Machine-learning estimates, not calculations

We ran surrogate HSE06 on the Re interstitial [+3] in Al2O3 (space group R-3c) (corundum) and found that its hopping barrier for long-range diffusion is 3.78 eV. We ran estimated HSE06 hybrid DFT on a pair made of vanadium at a substitutional site and Ti at a substitutional site in diamond (C) (remark: shallow levels aren't counted) and found that its (1-/2-) double acceptor level above the valence band is 5.23 eV. We ran ML-HSE06 on Na on Hf's site next to W on Hf's site in polar orthorhombic HfO2 (space group Pca21) and found that its binding energy associated with Na_Hf(-3) + W_Hf(-4) → Na_Hf–W_Hf(-7) is -1.39 eV. We ran ML-HSE06 on a nearest-neighbor pair of a Zn_C substitution and a S_C substitution in 4H-SiC (space group P63mc) (remark: shallow levels aren't counted) and found that its transition level below conduction band (+2/+1) is 2.64 eV. When As on the Ga sublattice directly beside substitutional Ag on the Ga site in zinc-blende GaAs is calculated with ML-estimated HSE06, the binding energy in the neutral charge state is 1.72 eV. When a Se_O substitution beside an iron atom occupying an indium site in bixbyite In2O3 is calculated with estimated HSE06, the binding energy (positive if they attract) (Fe_In(+1) + Se_O(+4) → Fe_In–Se_O(+5)) is 1.45 eV. When boron substituting for silicon paired with rhenium on the silicon site in α-quartz SiO2 (space group P3221) is calculated with estimated HSE06 (remark: shallow levels aren't counted), the energy of the +2/+1 transition below the conduction band bottom is 6.26 eV. When the nearest-neighbour configuration of a single Ge atom replacing Zr and Be occupying one Zr site in monoclinic ZrO2 (space group P21/c) is calculated with ML-HSE06 (remark: shallow levels aren't counted), the transition level below conduction band (+1/0) is 4.44 eV.